Estimated by a model fitted to DFT

* fcc Rh(100) on top of pyrite-type CuS2(100): surrogate r2SCAN+rVV10 ideal work of separation (W_sep) 2.8 J m⁻²
* I4/mmm TiH2(101) on R3m MoS2(0001): surrogate r2SCAN+rVV10 (remark: this method failed a lab check: work of separation) ideal work of separation (W_sep) 1.2 J m⁻²